Surrogate-model predictions

When TiSi(001) with a Ho(10-11) overlayer is calculated with ML-r²SCAN+rVV10, the work per unit area to separate the interface into two free surfaces is 2.9 J/m^2.